Surrogate-model predictions

We ran surrogate HSE06 on migration of interstitial Co in Al2O3 in C2/m (θ-phase, charge +1) and found that its rate-limiting migration barrier is 0.27 eV.